Estimates, from a fitted model

Columns: ML-estimated highest optical phonon frequency [cm⁻¹]; ML-estimated tensile modulus [GPa]; ML-estimated atomic volume [Å³ per atom]; ML-estimated formation enthalpy [eV atom⁻¹]
Rb₂Bi₂Ti₃O₁₀ | 831 114 13.9 -2.52
V₀.₉₂W₀.₀₈O₂ | 822 193 10.4 -2.48
Cs₂K₂Cl₆ | 251 12.9 35 -1.91
Ca(SbF₆)F [P-1, triclinic] | 670 38.5 15.9 -3.00
La(OLi)₃ [P6₃/m, hexagonal] | 647 138 11.3 -2.68
MgNiSe₂ | 275 75 18.5 -0.84
Ag₂Ni(WO₄)₂ | 902 82 12.5 -1.63
Li2MgF4 | 579 92 10.0 -3.52
Zr₂Ni₃C₄ | 854 254 10.7 -0.44
RbFe₂Ge₃PO₁₂ | 1088 109 13.4 -2.04
Mn₇GeO₁₂ | 693 158 10.3 -2.03
Rb₂Co₃S₄ | 407 45.9 23 -0.86
Lu₀.₁₅Au₀.₈₅ | 178 101 18.1 -0.38
Ge₀.₁SPb₀.₉ | 165 57 26 -0.48
LaAgTe₂ [P-6m2, hexagonal] | 143 54 30 -1.18
CdZn(CoO₂)₄ | 677 187 10.0 -1.42
Cs₂Si₂Pt | 659 36.9 32 -0.39
As₂Te₂Se [R-3m, rhombohedral] | 206 55 26 -0.08
Li₂.₄Na₁.₆HgP₂ | 402 51 19.8 -0.56
Pt₃P₂S₈ | 668 30.9 23 -0.38
Ba₂₄Al₁₃₆ | 352 88 22 -0.21
Nd₆Eu₅Ir₂S₁₉ | 350 90 22 -1.95
Y₀.₉Al₀.₁SF | 469 112 18.2 -3.25
NaNbTa₂O₈ [C2/m, monoclinic] | 938 169 12.4 -2.93
Rb₂ReI₆ | 193 15.8 40 -0.83
Sr₂MnWS₆ | 440 61 23 -1.44
Pt₀.₂₅S₀.₇₅Si | 519 124 18.4 -0.55
ReH5O | 2844 31.6 9.1 -0.37
LaCrO₄ [I4₁/amd, tetragonal] | 871 107 14.6 -2.81
Rb2AgInCl6 | 300 28.1 28 -1.63
CaSi₂(FeO₄)₂ | 1031 137 12.0 -2.66
Sm₃Sn₁.₉Ge₀.₁S₂ | 276 93 26 -1.55